Output of a DFT surrogate for real and hypothetical materials (not simulated directly):

ML-r²SCAN gives AgCu4(TaO4)3 in C2/c, monoclinic a gravimetric heat capacity at constant volume (298 K) of 0.355 J/(g K).

ML-r²SCAN with HSE06 band edges predicts that a cobalt-on-oxygen substitution (CoO) in cation-ordered rock-salt trilithium niobate (remark: further charges may be stable) has a trap depth Ec − Et (0/-) of 1.65 eV.